Estimated by a model fitted to DFT

* orthorhombic Pd$_{3}$Te$_{2}$ (010)/marcasite-type nickel diantimonide (110): ML-predicted r2SCAN+rVV10 work of interfacial separation 2.1 J m-2
* Cmcm LaRh(111) on I4/mmm NbPd3(112): ML-predicted r2SCAN+rVV10 work of interfacial separation 2.9 J m-2
* cubic HfRu (100)/silicon carbide (110) (F$\bar{4}$3m): ML-predicted r2SCAN+rVV10 (remark: this method failed a lab check: work of separation) work of interfacial separation 4.3 J m-2
* tetragonal copper indium sulfide (101)/trigonal SrZn$_{2}$As$_{2}$ (10$\bar{1}$1): ML-predicted r2SCAN+rVV10 work of interfacial separation 0.6 J m-2
* tetragonal silver gallium selenide (101)/delafossite cuprous chromite (1$\bar{1}$02): ML-predicted r2SCAN+rVV10 work of interfacial separation 1 J m-2
* tetragonal titanium trialuminide (101)/cubic indium antimonide (100): ML-predicted r2SCAN+rVV10 (remark: this method failed a lab check: work of separation) work of interfacial separation 1.9 J m-2
* rock-salt neodymium monotelluride (100)/cubic NiMnSb (110): ML-predicted r2SCAN+rVV10 work of interfacial separation 1.3 J m-2
* D022 NbGa$_{3}$ (112)/cubic lithium chloride (100): ML-predicted r2SCAN+rVV10 (remark: this method failed a lab check: work of separation) work of interfacial separation 0.6 J m-2
* hexagonal tantalum disulfide (0001)/CsCl-type NdZn (111): ML-predicted r2SCAN+rVV10 work of interfacial separation 2.4 J m-2
* orthorhombic palladium monogermanide (111)/fcc palladium (100): ML-predicted r2SCAN+rVV10 work of interfacial separation 3.8 J m-2
* monoclinic zirconia (111)/cubic germanium (100): ML-predicted r2SCAN+rVV10 work of interfacial separation 0.8 J m-2
* tetragonal SrNb$_{4}$O$_{6}$ (001)/tetragonal tantalum dioxide (110): ML-predicted r2SCAN+rVV10 work of interfacial separation 1.5 J m-2
* Cmcm Hf3AlN(021) on P63mc ZnO(10-10): ML-predicted r2SCAN+rVV10 (remark: this method failed a lab check: work of separation) work of interfacial separation 2.9 J m-2
* tetragonal niobium phosphide (001)/cubic ceria (111): ML-predicted r2SCAN+rVV10 (remark: this method failed a lab check: work of separation) work of interfacial separation 3.1 J m-2
* hexagonal tungsten carbide (10$\bar{1}$1)/orthorhombic Ta$_{3}$S$_{2}$ (010): ML-predicted r2SCAN+rVV10 work of interfacial separation 1.7 J m-2
* tantalum nitride (10$\bar{1}$1) (P$\bar{6}$2m)/bcc potassium (110): ML-predicted r2SCAN+rVV10 work of interfacial separation 1.1 J m-2
* cubic silicon (110)/monoclinic copper germanium selenide (010): ML-predicted r2SCAN+rVV10 work of interfacial separation 2.1 J m-2
* titanium disilicide (001) (Fddd)/orthorhombic SrCaGe (001): ML-predicted r2SCAN+rVV10 (remark: this method failed a lab check: work of separation) work of interfacial separation 1.4 J m-2
* rhombohedral gallium oxide (0001)/palmierite-type barium orthovanadate (0001): ML-predicted r2SCAN+rVV10 work of interfacial separation 1.4 J m-2
* orthorhombic cobalt digermanide (110)/rock-salt magnesium oxide (100): ML-predicted r2SCAN+rVV10 (remark: this method failed a lab check: work of separation) work of interfacial separation 0.8 J m-2
* tetragonal zinc tin phosphide (100)/cubic scandium fluoride (100): ML-predicted r2SCAN+rVV10 work of interfacial separation 0.7 J m-2
* orthorhombic diniobium carbide (100)/tetragonal platinum(II) sulfide (101): ML-predicted r2SCAN+rVV10 (remark: this method failed a lab check: work of separation) work of interfacial separation 2.9 J m-2
* tetragonal pentatantalum trisilicide (110)/fcc rhodium (100): ML-predicted r2SCAN+rVV10 work of interfacial separation 5.7 J m-2
* rhombohedral Ca$_{2}$AsI (0001)/cubic sodium fluoride (100): ML-predicted r2SCAN+rVV10 work of interfacial separation 0.1 J m-2
* cubic iridium (100)/B2 ErMg (111): ML-predicted r2SCAN+rVV10 work of interfacial separation 4.7 J m-2
* CuZn (110) bonded to yttrium hexaboride (111): ML-predicted r2SCAN+rVV10 (remark: this method has passed no lab check, and failed one on pairs that react) work of separation (WoS) 1.8 J m-2
* cubic LaPb$_{3}$ (100)/cubic rubidium calcium fluoride (100): ML-predicted r2SCAN+rVV10 (remark: this method failed a lab check: work of separation) work of interfacial separation 0.6 J m-2
* tetragonal potassium tetrachloroplatinate (111)/rhombohedral RbTmS$_{2}$ (10$\bar{1}$1): ML-predicted r2SCAN+rVV10 work of interfacial separation 0.6 J m-2
* α-V$_{2}$C (010)/C40 niobium digermanide (0001): ML-predicted r2SCAN+rVV10 work of interfacial separation 4.2 J m-2
* fluorite-type PtIn$_{2}$ (111)/cubic germanium (110): ML-predicted r2SCAN+rVV10 (remark: this method failed a lab check: work of separation) work of interfacial separation 1.5 J m-2
* rock-salt magnesium oxide (100)/chalcopyrite CuBS$_{2}$ (103): ML-predicted r2SCAN+rVV10 work of interfacial separation 0.5 J m-2
* tetragonal pentatungsten trisilicide (110)/cubic nickel monoaluminide (110): ML-predicted r2SCAN+rVV10 work of interfacial separation 3.7 J m-2